Properties predicted by machine learning for possibly hypothetical materials (not simulated directly).

largely disordered Ni₃Hf deposited on HfO₂ by ML-r2SCAN (remark: a learned potential made the glass; this method failed a lab check) -> effective work function 3.87 eV
Ba₂MoO₄ [Pbca, no. 61] by ML-r2SCAN+U and HSE06 -> electronic permittivity 4.94